Values estimated by a neural network for known or invented materials (not simulated directly).

[ML-r2SCAN+rVV10] GaAs(110)/Ni3Se2(10-11) interface, lattice match 2 (remark: this method failed a lab check): work of separation = 0.74 J/m²
[ML-DFT-r2SCAN] orthorhombic Rh5Ti2Ge (#55): plasma frequency = 2.46 eV
[ML-r2SCAN+rVV10] Ti17.6Si7.9Al7.3Hf1.7O65.5 glass (remark: a learned potential made the glass): formation energy = -3.21 eV/atom
[ML-r2SCAN+rVV10 and PBEsol+U] rhombohedral UVBa3Te6 (#167): electronic permittivity = 9.7
[ML-r2SCAN+rVV10 with HSE06 band edges] Y(0001)/MgWO4(010) (wolframite type) interface: electron barrier = 0.52 eV
[an ML model of the study of adsorption in HSE06+D4 (starting from r2SCAN's structures)] (103)-oriented orthorhombic tungsten carbide surface (#34): adsorption energy of OH by HSE06+D4 = -1.63 eV
[ML-DFT-r2SCAN] Ca2Rh2O7 (Fd-3m): shear modulus = 84 GPa
[ML-r2SCAN+rVV10] monoclinic TiCs2Te2S (#12): mean electron mass = 4.0 m_e
[ML-r2SCAN+rVV10] tetragonal Bi4AuBa2Li3 (#115): shear modulus = 19.9 GPa
[an ML model of the study of adsorption in HSE06 (starting from r2SCAN's structures)] (0001)-oriented rhombohedral ErTlO2 surface (#166): adsorption energy of N by HSE06 = 2.84 eV
[ML-r2SCAN+rVV10] SbSeS glass (atomic ratio Sb:Se:S = 28:12:60) (remark: a learned potential made the glass): Young's modulus = 18.5 GPa
[ML-DFT-r2SCAN] triclinic Rh2Ni6V13Ta2Mg (#1): predicted band gap = 0.00 eV